Neural-network predictions for possibly hypothetical materials (not calculations):

1. In0.4375Ga0.5625As0.75Sb0.25–Zn0.5Cd0.5Se heterointerface on a (001) InP substrate: ML-HSE06 + SOC (remark: this method failed a lab check) hole barrier from the first layer into the second 1.15 eV
2. In0.625Ga0.375As–In0.5Al0.5As0.625Sb0.375 heterointerface on a (001) GaAs substrate: ML-HSE06 + SOC (remark: this method failed a lab check) hole barrier from the first layer into the second -0.28 eV
3. In0.875Al0.125P–In0.8125Al0.1875As heterointerface on a (110) Zn0.0625Cd0.9375Se substrate: ML-HSE06 + SOC (remark: this method failed a lab check) hole barrier from the first layer into the second -0.27 eV
4. Al0.1875Ga0.8125Sb/MgS0.375Te0.625 on GaSb(001): ML-HSE06 + SOC (remark: this method failed a lab check) hole barrier from the first layer into the second 1.56 eV
5. In0.3125Ga0.6875P–In0.375Ga0.625As heterointerface on a (001) GaAs substrate: ML-HSE06 + SOC (remark: this method failed a lab check) hole barrier from the first layer into the second -0.55 eV
6. Si0.8125Ge0.1875–Si0.875Sn0.125 heterointerface on a (001) Si0.0625Ge0.9375 substrate: ML-HSE06 + SOC (remark: this method failed a lab check) hole barrier from the first layer into the second -0.03 eV
7. Al0.125Ga0.875N–In0.3125Al0.25Ga0.4375N heterointerface on a (0001) GaN substrate: ML-HSE06 + SOC (remark: this method failed a lab check) hole barrier from the first layer into the second -0.26 eV
8. Zn0.1875Cd0.8125Se–In0.1875Al0.75Ga0.0625As0.875Sb0.125 heterointerface on a (001) InP substrate: ML-HSE06 + SOC (remark: this method failed a lab check) hole barrier from the first layer into the second -0.66 eV
9. Al0.125Ga0.875Sb–In0.25Al0.3125Ga0.4375As0.25Sb0.75 heterointerface on a (001) In0.25Al0.75Sb substrate: ML-HSE06 + SOC (remark: this method failed a lab check) hole barrier from the first layer into the second 0.16 eV
10. Al0.4375Ga0.5625P0.3125Sb0.6875–Al0.375Ga0.625As0.25Sb0.75 heterointerface on a (110) AlAs substrate: ML-HSE06 + SOC (remark: this method failed a lab check) hole barrier from the first layer into the second -0.21 eV
11. Al0.9375Ga0.0625As/Si0.96875Ge0.03125 on GaAs(001): ML-HSE06 + SOC (remark: this method failed a lab check) hole barrier from the first layer into the second -0.45 eV
12. GaAs/In0.25Al0.75As0.875Sb0.125 on GaAs(001): ML-HSE06 + SOC (remark: this method failed a lab check) hole barrier from the first layer into the second 0.05 eV